Estimates for ideal, clean interfaces

## P6$_3$/mmc V$_2$AlC(0001)/R3m InSe(0001)
ML-r²SCAN+rVV10 results
remark: this method failed a lab check: work of separation
work of separation: 1.99 J/m²

## P$\bar{4}$2$_1$c Pd$_4$S(110)/Fd$\bar{3}$m TiW(100) [bcc (100)]
ML-r²SCAN+rVV10 results
work of separation: 4.91 J/m²

## Pmmn Ag$_3$Sn(001)/R$\bar{3}$m LaCuO$_2$(01$\bar{1}$2)
ML-r²SCAN+rVV10 results
remark: this method failed a lab check: work of separation
work of separation: 0.76 J/m²

## P6$_3$/mmc Zr(10$\bar{1}$0)/Cmce Ga(111)
ML-r²SCAN+rVV10 results
work of separation: 3.34 J/m²

## P$\bar{3}$m1 MgO$_2$H$_2$(0001)/F$\bar{4}$3m AlAs(111)A
ML-r²SCAN+rVV10 results
work of separation: 0.4 J/m²

## Pm$\bar{3}$m HfIr$_3$(100)/Cmcm NiB(111)
ML-r²SCAN+rVV10 results
work of separation: 5.25 J/m²

## Pm$\bar{3}$m YMg(110)/P6$_3$/mmc Dy(10$\bar{1}$0)
ML-r²SCAN+rVV10 results
work of separation: 1.99 J/m²

## Pm$\bar{3}$n Mo$_3$Ge(100)/P6$_3$/mmc Co(10$\bar{1}$0)
ML-r²SCAN+rVV10 results
work of separation: 4.1 J/m²

## Pm$\bar{3}$m NiAl(110)/P6/mmm VB$_2$(10$\bar{1}$2)
ML-r²SCAN+rVV10 results
work of separation: 3.53 J/m²

## P6/mmm LaCu$_2$(0001)/Pnma Ni$_3$B(010)
ML-r²SCAN+rVV10 results
work of separation: 3.86 J/m²

## Fm$\bar{3}$m PbSe(110)/C2/m BaBiO$_3$(10$\bar{1}$)
ML-r²SCAN+rVV10 results
work of separation: 0.76 J/m²

## P-6m2 ZrTe(10-10) on Cmce FeSi2(201)
ML-r²SCAN+rVV10 results
remark: this method failed a lab check: work of separation
work of separation: 0.91 J/m²

## P$\bar{3}$m1 SiTe$_2$(0001)/P$\bar{6}$2m Pd$_2$Si(0001)
ML-r²SCAN+rVV10 results
work of separation: 1.36 J/m²

## P-6m2 WC(10-10) on P21/c As2S3(010)
ML-r²SCAN+rVV10 results
remark: this method failed a lab check: work of separation
work of separation: 0.7 J/m²

## P6$_3$/mcm Ti$_5$Si$_3$(10$\bar{1}$0)/I4/mmm In(110)
ML-r²SCAN+rVV10 results
work of separation: 2.65 J/m²

## R-3m Bi(0001) on P42/mnm CrO2(101)
ML-r²SCAN+rVV10 results
work of separation: 0.79 J/m²

## Im-3m Fe(110) on Pm-3m ZrRu(100)
ML-r²SCAN+rVV10 results
work of separation: 4.32 J/m²

## Fm$\bar{3}$m Pd(110)/F$\bar{4}$3m AlAs(110)
ML-r²SCAN+rVV10 results
remark: this method failed a lab check: work of separation
work of separation: 3.15 J/m²

## P6$_3$/mmc MnAs(10$\bar{1}$0)/P6$_3$/mmc Tc(10$\bar{1}$1)
ML-r²SCAN+rVV10 results
work of separation: 3.1 J/m²

## R32 Ni$_3$Se$_2$(11$\bar{2}$0)/Pm$\bar{3}$m LiTl(110)
ML-r²SCAN+rVV10 results
work of separation: 2.08 J/m²

## Pm-3m NbRh3(100) on Cmcm NiB(110)
ML-r²SCAN+rVV10 results
work of separation: 4.24 J/m²

## I-42m Cu2HgSiTe4(001) on P-4m2 InGaSb2(112) [zincblende (110)]
ML-r²SCAN+rVV10 results
work of separation: 0.39 J/m²

## Cmc21 Si2N2O(110) on P42/nmc HfO2(001)
ML-r²SCAN+rVV10 results
work of separation: 2.8 J/m²

## Fm$\bar{3}$m LiCl(100)/R$\bar{3}$c Ga$_2$O$_3$(01$\bar{1}$2)
ML-r²SCAN+rVV10 results
work of separation: 1.21 J/m²

## Pmmn TaNi$_3$(010)/P6$_3$/mmc Mg(10$\bar{1}$0)
ML-r²SCAN+rVV10 results
work of separation: 3.37 J/m²

## Pa-3 PdAs2(100) on Fm-3m Co2MnGa(100)
ML-r²SCAN+rVV10 results
work of separation: 2.92 J/m²

## Pmmn Cu$_3$Ge(001)/Cmcm YSi(010)
ML-r²SCAN+rVV10 results
work of separation: 2.62 J/m²

## I222 Ag$_2$BaSnS$_4$(100)/Pnma MoO$_3$(100)
ML-r²SCAN+rVV10 results
work of separation: 0.31 J/m²

## C2 Ni$_5$Ge$_3$(110)/Pm$\bar{3}$m HfIr$_3$(111)
ML-r²SCAN+rVV10 results
work of separation: 3.8 J/m²

## Ti-terminated Ti$_5$Si$_3$(0001) covered by Pd(111)
ML-r²SCAN+rVV10 results
remark: this method has passed no lab check, and failed one on pairs that react
work of separation: 4.66 J/m²

## Cc Ga$_2$Se$_3$(010)/P4$_2$/mnm MgF$_2$(100)
ML-r²SCAN+rVV10 results
work of separation: 0.23 J/m²

## Be(0001) on MoSi2(001) (molybdenum disilicide structure)
ML-r²SCAN+rVV10 results
remark: this method has passed no lab check, and failed one on pairs that react
work of separation: 2.43 J/m²